Machine-learning estimates, not calculations

* monoclinic HfO2 [P21/c], Nb_Hf substitutional defect and one W atom in place of a host Hf atom on neighbouring sites: ML-predicted HSE06 (remark: shallow levels aren't counted) +2/+1 level relative to the VBM 3.3 eV
* 4H-SiC, first-neighbour pair formed by one Sn atom in place of a host Si atom and a single Si atom replacing C: ML-predicted HSE06 (remark: shallow levels aren't counted) thermodynamic +1/0 level above the valence band 0.58 eV
* alpha-quartz SiO2 [P3221], nearest-neighbor pair of a K atom at an interstitial site and Be on the Si site: estimated HSE06 complex binding energy with E_F at the conduction band's bottom 0.43 eV
* bixbyite In2O3 [Ia-3], Na interstitial and the C-on-In substitution side by side: ML-predicted HSE06 (remark: shallow levels aren't counted) transition level below conduction band (+2/0) 0.04 eV
* bulk 2H-WS2, first-neighbour pair formed by one H atom in an interstitial position and Be on the W sublattice: ML-predicted HSE06 (remark: shallow levels aren't counted) -1/-2 thermodynamic level (from VBM) 1.05 eV
* silicon, nearest-neighbor pair of interstitial Si and interstitial Mn: ML-predicted HSE06 binding energy in the neutral charge state 2.36 eV
* monoclinic ZrO2, nearest-neighbour pair of a single B atom replacing Zr and Ta on the Zr sublattice: surrogate HSE06 (remark: shallow levels aren't counted) ε(-1/-2) − E_V 4.92 eV
* wurtzite GaN [P63mc], Ge_Ga substitutional defect and the Cu interstitial on neighbouring sites: surrogate HSE06 binding energy (positive if they attract) (Fermi level at the valence band's top) -1.05 eV